Machine-learning estimates, not calculations

Task: estimate the ML-estimated r2SCAN+rVV10 result for a film of CaTi2O4(001) (Cmcm) on KAlF4(001) (P4/mbm) (remark: this method failed a lab check: work of separation).
Answer: work of separation per unit area 0.47 J m⁻²

Q: What does ML-estimated r2SCAN+rVV10 give for Pbcn W2C(010) on P63/mcm Ta5N6(0001)?
A: The work of separation per unit area is 3.32 J m⁻².

Task: estimate the ML-estimated r2SCAN+rVV10 result for Os(0001) in contact with B-terminated Ta2B(001) (remark: this method has passed no lab check, and failed one on pairs that react).
Answer: interface separation energy 5.66 J m⁻²

Task: estimate the ML-estimated r2SCAN+rVV10 result for I4/mmm WSi2(110) on R-3m AgInO2(01-12) (remark: this method failed a lab check: work of separation).
Answer: work of separation per unit area 1.81 J m⁻²